ML-r2SCAN with HSE06 band edges gives the Al self-interstitial in CdAlGeAs3 in Pc (in the growth limit that most favours this defect) (remark: further charges may be stable) a defect formation energy ΔHD,q (q = 0, EF = EV) of 3.61 eV.